Surrogate-model predictions for possibly hypothetical materials (not simulated directly):

Compound & Theory & Remark & Effective work function of the metal on the dielectric [eV] \\
\hline
crystalline NiW on a-SiO$_{2}$ & ML-DFT-r2SCAN & a learned potential made the glass; this method failed a lab check & 4.36 \\